Estimates for ideal, clean interfaces

## I4/mmm MoSi2(001) on P-62m Pt2Ge(10-10)
surrogate r2SCAN+rVV10 results
work of interfacial separation: 3.62 J/m²

## Pm-3n V3Sb(110) deposited on Pbcn dimolybdenum carbide (010)
surrogate r2SCAN+rVV10 results
work of interfacial separation: 6.09 J/m²

## P63/mmc magnesium(0001) deposited on F-43m cadmium telluride (111)B
surrogate r2SCAN+rVV10 results
remark: this method failed a lab check: work of separation
work of interfacial separation: 0.68 J/m²

## P6/mmm YCo5(10-10) deposited on P-3m1 erbium oxyselenide (01-11)
surrogate r2SCAN+rVV10 results
remark: this method failed a lab check: work of separation
work of interfacial separation: 1.84 J/m²

## Pnma NiSi(011) on C2/m HgCdO2(11-1)
surrogate r2SCAN+rVV10 results
remark: this method failed a lab check: work of separation
work of interfacial separation: 2.39 J/m²

## Cmcm scandium monogermanide (010) deposited on Pmn21 tungsten ditelluride (001)
surrogate r2SCAN+rVV10 results
work of interfacial separation: 0.95 J/m²

## P63/mmc Cd(0001) on Pbca ZnSb(001)
surrogate r2SCAN+rVV10 results
remark: this method failed a lab check: work of separation
work of interfacial separation: 0.64 J/m²

## Im-3m tungsten(100) deposited on Imma BaAg2(011)
surrogate r2SCAN+rVV10 results
work of interfacial separation: 2.3 J/m²

## Pm-3n V3Sn(100) deposited on I4/mmm Sr4As2O(001)
surrogate r2SCAN+rVV10 results
remark: this method failed a lab check: work of separation
work of interfacial separation: 1.92 J/m²

## P63/mcm Ta5N6(10-10) on Fm-3m Au(100)
surrogate r2SCAN+rVV10 results
work of interfacial separation: 3.1 J/m²

## Pm-3m Ba3SnO(100) on Pm-3m SrMg(100)
surrogate r2SCAN+rVV10 results
work of interfacial separation: 1.2 J/m²

## P-6m2 MoC(11-20) on Pnma LaFeO3(100)
surrogate r2SCAN+rVV10 results
remark: this method failed a lab check: work of separation
work of interfacial separation: 1.51 J/m²